Estimated by a model fitted to DFT

With ML-estimated r2SCAN+rVV10, we obtain for a Fe(100)/Sn(110) stack a work of separation of 2.72 J/m².

With ML-estimated r2SCAN+rVV10, we obtain for a Cu₃Ge(001)/cubic TaN(100) stack a work of separation of 2 J/m².

With ML-estimated r2SCAN+rVV10, we obtain for a TiIr₃(110)/Pt₃Ge(112) stack a work of separation of 4.39 J/m².

Calculations on a Pt(111)/C-terminated tungsten carbide-structured WC(0001) stack with ML-estimated r2SCAN+rVV10 (remark: this method has passed no lab check, and failed one on pairs that react) yield a work of separation of 4.65 J/m².

Calculations on a Zr₅Te₆(101̄0)/PdGa(111) stack with ML-estimated r2SCAN+rVV10 yield a work of separation of 1.97 J/m².

Calculations on a Sr₂B₂O₅(001)/MgF₂(100) stack with ML-estimated r2SCAN+rVV10 yield a work of separation of 0.7 J/m².

With ML-estimated r2SCAN+rVV10, we obtain for a TbZn(110)/MgS(100) stack (remark: this method failed a lab check: work of separation) a work of separation of 1 J/m².

With ML-estimated r2SCAN+rVV10, we obtain for a RbO(011)/SnWO₄(010) stack a work of separation of 0.36 J/m².

With ML-estimated r2SCAN+rVV10, we obtain for a Ca(111)/Si-terminated W5Si3-structured W₅Si₃(110) stack (remark: this method has passed no lab check, and failed one on pairs that react) a work of separation of 2.23 J/m².

Calculations on a GdSb(100)/TaN(112̄0) (P6̄2m) stack with ML-estimated r2SCAN+rVV10 yield a work of separation of 1.92 J/m².

With ML-estimated r2SCAN+rVV10, we obtain for an AlInAs₂(001) [zincblende (100)]/Nb₂Se₉(010) stack a work of separation of 0.58 J/m².

With ML-estimated r2SCAN+rVV10, we obtain for an AcH₂(110)/GaF₃(101̄4) stack (remark: this method failed a lab check: work of separation) a work of separation of 1.86 J/m².

With ML-estimated r2SCAN+rVV10, we obtain for Pm-3m HoHg(100) on Amm2 BaTiO3(100) (remark: this method failed a lab check: work of separation) a work of separation of 2.77 J/m².

Calculations on an In(001)/monoclinic HfZrO₄(001) [ferroelectric hafnia (100)] stack with ML-estimated r2SCAN+rVV10 (remark: this method failed a lab check: work of separation) yield a work of separation of 0.55 J/m².

Calculations on a PdAs₂(110)/Ba₂BiSbO₆(112̄0) stack with ML-estimated r2SCAN+rVV10 (remark: this method failed a lab check: work of separation) yield a work of separation of 1.04 J/m².

Calculations on a ThIr₅(0001)/Si(100) stack with ML-estimated r2SCAN+rVV10 (remark: this method failed a lab check: work of separation) yield a work of separation of 5.18 J/m².